Estimates for ideal, clean interfaces

- Sr2Ta2O7(010)/GaF3(10-14) junction: ML-predicted r2SCAN+rVV10 ideal work of separation (W_sep) 0.82 J/m^2
- Nb3Au(100)/Pt(100) junction: ML-predicted r2SCAN+rVV10 ideal work of separation (W_sep) 5.87 J/m^2
- SrPd2(100)/Al(111) junction: ML-predicted r2SCAN+rVV10 ideal work of separation (W_sep) 2.79 J/m^2
- Pm-3m LaMg(110) on Fd-3m ZnAl2O4(110): ML-predicted r2SCAN+rVV10 (remark: this method failed a lab check: work of separation) ideal work of separation (W_sep) 2.09 J/m^2